Surrogate-model predictions

## orthorhombic BaMgF4(010) on an orthorhombic CaB2O4(001) substrate
ML-predicted r2SCAN+rVV10 results
work of separation: 0.52 J/m^2